InI2Cl in C2/m, T/K = 300 by ML-r2SCAN+rVV10 => median v_g (heat carriers) 1.40 km s⁻¹
ordered Al0.5Ga0.5CrAg3O6 in P-1, T/K = 300 by ML-DFT-r2SCAN => median v_g (heat carriers) 2.02 km s⁻¹
Sr2YAlS5 in P-1, T/K = 300 by ML-DFT-r2SCAN => median v_g (heat carriers) 2.47 km s⁻¹
Ba2(OH)2ICl in P3m1, T/K = 300 by ML-DFT-r2SCAN => median v_g (heat carriers) 1.67 km s⁻¹
MgLu2Se4 in Fd-3m, T/K = 300 by ML-DFT-r2SCAN => median v_g (heat carriers) 1.84 km s⁻¹
Li2CO3 in Cmc21, at 300 K by ML-DFT-r2SCAN => median v_g (heat carriers) 3.81 km s⁻¹
Ba3La2(CO3)5Cl2 in C2/m, T/K = 300 by ML-DFT-r2SCAN => median v_g (heat carriers) 2.27 km s⁻¹
Al10In3Te16Au5S6 in P21/c, T/K = 300 by ML-r2SCAN+rVV10 => median v_g (heat carriers) 1.25 km s⁻¹
Ag2ZnSiTe4 in I-42m, T/K = 300 by ML-r2SCAN+rVV10 => median v_g (heat carriers) 1.46 km s⁻¹
KAlF4 in C2/c, T/K = 300 by ML-DFT-r2SCAN => median v_g (heat carriers) 2.96 km s⁻¹
BaTa2O6 in Pbam, T/K = 300 by ML-DFT-r2SCAN => median v_g (heat carriers) 2.73 km s⁻¹
LaSbO4 in C2/c, at 300 K by ML-DFT-r2SCAN => median v_g (heat carriers) 2.82 km s⁻¹
TlV(SO4)2 in P-3, T/K = 300 by ML-r2SCAN+U => median v_g (heat carriers) 1.90 km s⁻¹
Na2MgS2 in Ibam, T/K = 300 by ML-DFT-r2SCAN => median v_g (heat carriers) 2.65 km s⁻¹
Ba3BVS7 in Pnma, T/K = 300 by ML-r2SCAN+rVV10 => median v_g (heat carriers) 1.93 km s⁻¹
LaYHf2Ag2S8 in Immm, T/K = 300 by ML-DFT-r2SCAN => median v_g (heat carriers) 1.85 km s⁻¹
Ba2Gd(ZrO3)2F3 in Pbcn, at 300 K by ML-DFT-r2SCAN => median v_g (heat carriers) 2.46 km s⁻¹
Mg2CdZnSe4 in I-42m, at 300 K by ML-r2SCAN+rVV10 => median v_g (heat carriers) 2.05 km s⁻¹
Sr6N2Se3 in I4/mmm, at 300 K by ML-r2SCAN+rVV10 => median v_g (heat carriers) 2.10 km s⁻¹
Cs2GeSbPb2Se2Br7 in Cm, at 300 K by ML-r2SCAN+rVV10 => median v_g (heat carriers) 1.163 km s⁻¹
Cd2Pd3O8 in R-3m, T/K = 300 by ML-DFT-r2SCAN => median v_g (heat carriers) 2.75 km s⁻¹
PNTe in P-62m, T/K = 300 by ML-DFT-r2SCAN => median v_g (heat carriers) 2.43 km s⁻¹
Ag2Be(HfO3)2 in R3m, at 300 K by ML-DFT-r2SCAN => median v_g (heat carriers) 2.72 km s⁻¹
SrY2S4 in Cmcm, T/K = 300 by ML-r2SCAN+rVV10 => median v_g (heat carriers) 2.53 km s⁻¹
LaAu2(SO4)4 in C2/m, T/K = 300 by ML-DFT-r2SCAN => median v_g (heat carriers) 2.08 km s⁻¹
VZn3CoS7 in R3, at 300 K by ML-DFT-r2SCAN => median v_g (heat carriers) 2.52 km s⁻¹
Y(SO4)Cl in P21/c, at 300 K by ML-DFT-r2SCAN => median v_g (heat carriers) 2.53 km s⁻¹
Mg32TeSe25S6 in P-6m2, T/K = 300 by ML-r2SCAN+rVV10 => median v_g (heat carriers) 2.77 km s⁻¹
ordered Hg0.5Zn0.5Te0.5Se0.5 in R3m, T/K = 300 by ML-r2SCAN+rVV10 => median v_g (heat carriers) 1.56 km s⁻¹
Sr2CuO2Br2 in I4/mmm, at 300 K by ML-DFT-r2SCAN => median v_g (heat carriers) 2.38 km s⁻¹
Sr2La2TiPtSe8 in P-3, T/K = 300 by ML-r2SCAN+rVV10 => median v_g (heat carriers) 1.67 km s⁻¹
Cs2LaBr5 in Pnma, T/K = 300 by ML-r2SCAN+rVV10 => median v_g (heat carriers) 1.22 km s⁻¹